Crystal & Space group & Method & Remark & Highest-frequency Γ mode without LO–TO splitting [1/cm] \\
\hline
GdW$_2$O$_6$N & Pa$\bar{3}$, cubic & ML-r2SCAN0 & without LO-TO splitting & 1164 \\
FeAsP & P2$_1$/c, monoclinic & ML-DFT-r2SCAN & without LO-TO splitting & 443 \\
MgTi2Rh2Se2O12 & R3 & ML-DFT-r2SCAN & without LO-TO splitting & 786 \\
Ca2Cu3O5 & Immm & ML-r2SCAN+U & without LO-TO splitting & 619 \\
lanthanum(III) formate & R3m, rhombohedral & ML-DFT-r2SCAN & without LO-TO splitting & 3033 \\
SrGa$_5$O$_8$ & F$\bar{4}$3m, cubic & ML-DFT-r2SCAN & without LO-TO splitting & 667 \\
La$_3$NpO$_7$ & P$\bar{1}$, triclinic & ML-DFT-r2SCAN & without LO-TO splitting & 646 \\
TiSn2O6 & P-31m & ML-DFT-r2SCAN & without LO-TO splitting & 715 \\